Estimated by a model fitted to DFT

surrogate hybrid DFT (HSE06) run on 4H-SiC in P63mc, O on Si's site next to Ti on Si's site (remark: shallow levels aren't counted) finished: (0/1-) level relative to the valence band maximum = 2.72 eV
ML-estimated hybrid DFT (HSE06) run on zinc-blende GaSb in F-43m, Mg on Ga's site next to Y on Ga's site finished: binding energy (energy cost of separating the pair) for Fermi level in the middle of the gap = 0 eV
surrogate hybrid DFT (HSE06) run on HfZrO4 in Pc, vacancy of Hf next to a vacancy of Zr, an ordered alloy finished: binding energy (energy cost of separating the pair) for Fermi level in the middle of the gap = -1.37 eV
ML-DFT (r2SCAN) run on silicon(IV) oxide (SiO2) in P3_221, trigonal, Br_i migration, α-quartz, singly positive finished: migration barrier = 0.54 eV